Calculated results with some random noise added

Calculations on the N_O-V_O complex in polar orthorhombic HfO2 (Pca2_1) with approximate HSE06 (remark: a level of N_O–v_O may be missing) yield a transition level ε(3+/+) measured from the VBM of 1.7 eV. Calculations on the V_C-V_Si complex in 3C-SiC (F-43m) with approximate HSE06 (remark: v_Si can rearrange into a lower defect) yield an Eb ((V_C-V_Si)^{•} from V_C^{••} + V_Si′, positive if bound) of 3.22 eV.